Machine-learning estimates, not calculations

| crystal | method | remark | result |
|---|---|---|---|
| P63/mmc Ti3AlC2(0001) on P4bm Ba2TiSi2O8(110) | ML-r2SCAN+rVV10 | this method failed a lab check: work of separation | ideal work of separation (W$_{sep}$) 2.3 J m⁻² |
| Fm-3m LiH(100) on Im-3 IrP3(100) | ML-r2SCAN+rVV10 | - | ideal work of separation (W$_{sep}$) 0.5 J m⁻² |
| Pt3Sn(111) on MoN(10−11) (δ-MoN structure) | ML-r2SCAN+rVV10 | this method has passed no lab check, and failed one on pairs that react | separation work 2.7 J m⁻² |
| Mo$_{2}$B(211)/Fe(100) junction | ML-r2SCAN+rVV10 | - | ideal work of separation (W$_{sep}$) 4.5 J m⁻² |